Learned estimates of DFT results for materials that may not exist:

Q: What does ML-r2SCAN+rVV10 with HSE06 band edges give for Tl(0001) in contact with Al₂O₃(11−20) (corundum type)?
A: The electron barrier is 2.5 eV.

Task: estimate the ML-r2SCAN+rVV10 with HSE06 band edges result for Zn(0001) in contact with fluorite-structured CdF₂(111).
Answer: electron barrier 0.3 eV

Task: estimate the ML-r2SCAN+rVV10 with HSE06 band edges result for Mo(110) in contact with fluorite-structured BaF₂(110).
Answer: electron barrier 2.8 eV

Q: What does ML-r2SCAN+rVV10 with HSE06 band edges give for Zn(0001) in contact with monazite-structured LaPO₄(010)?
A: The electron barrier is 3.3 eV.